Estimates only: a machine-learned model predicted what each named method would give, and no value below is a calculation or measurement. Some random noise has been added.

Density functional theory with ML-estimated r2SCAN puts the energy of segregation (dopant at the optimal interface site minus dopant in the semiconductor) for the ScPt/Si(111) heterointerface hosting Se at a site normally held by Si (remark: an idealized interface) at -1.0 eV.
We consider a complex of P occupying one Hf site and a single B interstitial at nearest-neighbour separation in monoclinic HfO2, for which the ML-estimated HSE06 neutral binding energy (referenced to the two isolated neutral defects, positive if pairing is favoured) is about 3.8 eV.
Within the ML-estimated HSE06 approximation, the total binding energy (fully separated minus clustered, neutral charge states throughout) for a dopant-vacancy complex of composition ZnSV in Si (Fd-3m) takes the value 4.8 eV.
Question: For Pd at an interstitial site and a single Zr atom replacing Sn in adjacent positions in the litharge-type SnO lattice, what is the neutral-pair binding energy in ML-estimated HSE06? Answer: 0.5 eV.
Estimated relaxed separation work (lower of the values for leaving the impurity on the film or on the substrate) for B-ended aluminium diboride-type ZrB2(0001) coated with Sc(0001), with an amount of H equivalent to 1 ML at the boundary (remark: not checked against measurements) (ML-estimated r2SCAN): 6.2 J/m2.
Evaluating the bulk-to-interface segregation energy for a single Zn atom replacing Si in the interfacial region of amorphous Al2O3/Si(001) (remark: an idealized interface; a learned potential made the glass) with ML-estimated r2SCAN gives -0.2 eV.
The energy of segregation (dopant at the optimal interface site minus dopant in the semiconductor) for Ag at an interstitial site at an interface site in the TaPd3 (relaxed from COD 1523443)/Ge(001) stack (remark: an idealized interface), according to ML-estimated r2SCAN, is -1.53 eV.
The ML-estimated HSE06 data give the pair binding energy (neutral charge states, negative if unbound) for the Te_O substitutional defect adjacent to F substituting for O in bixbyite In2O3 as -0.2 eV.
Question: For a single Be atom replacing Si at the boundary between Si(111) and a film of Au (remark: an idealized interface), what is the interface segregation energy in ML-estimated r2SCAN? Answer: about -2.1 eV.
Property: neutral-pair binding energy; system: the B-on-Sn substitution and the Nb_i defect side by side in rutile SnO2; ML-estimated HSE06 value: 5.8 eV.
ML-estimated HSE06 | Fe on the Sn sublattice and S at a site normally held by O in adjacent positions in the litharge-type SnO lattice | pair stabilization energy (energy saved by combining two neutral defects into a neutral complex) | about 0.8 eV
We report the ML-estimated HSE06 cluster binding energy (isolated neutral vacancy and dopants minus the neutral cluster) for the S2BV cluster in silicon as 6.21 eV.
Density functional theory with ML-estimated r2SCAN+rVV10 puts the relaxed work of separation for the Y(0001)/YF3(010) (β-YF3 structure) boundary decorated with B at 2/3 monolayer coverage (remark: this method failed a lab check: a work of adhesion's change between two substrates) at 1.11 J/m2.
